About these data: all values are estimated by a machine-learned model of the named method and are neither calculated nor measured. Some random noise has been added.

System: Ni at an interstitial site at the plane of contact between Er$_{5}$Si$_{3}$ (Mn5Si3 type) and Si (111) (remark: an idealized interface); functional: estimated r²SCAN; segregation energy per atom (most stable interface position minus a position inside the semiconductor): -1.6 eV.
Note that the estimated r²SCAN segregation energy (dopant energy at the best interface site minus that inside the semiconductor) for the Tl (hcp)/Si (001) heterointerface hosting substitutional Mg on the Si site (remark: an idealized interface) is -2.5 eV.
Turning to the Sb-on-Si substitution sitting between the Nb$_{3}$Ga film and the Si (111) surface (remark: an idealized interface), the estimated r²SCAN interfacial dopant segregation energy amounts to -0.9 eV.
Going by estimated r²SCAN, the bulk-to-interface segregation energy for N at an interstitial site at an interface site in the PdSi/Si (110) stack (remark: an idealized interface) should be -0.8 eV.
The estimated r²SCAN data give the segregation energy per atom (most stable interface position minus a position inside the semiconductor) for the C interstitial at the Cr/Si (001) interface (remark: an idealized interface) as about -2.1 eV.
Turning to interstitial O at the junction of Zr$_{5}$Ge$_{3}$ and Si (110) (remark: an idealized interface), the estimated r²SCAN segregation energy (negative when the best interface site is more stable than a site inside the semiconductor) amounts to about -0.50 eV.
In this work, the interfacial dopant segregation energy for one Sc atom in an interstitial position at the interface between Sr$_{5}$Ge$_{3}$ and Si (110) (remark: an idealized interface) at the estimated r²SCAN level is -1.6 eV.
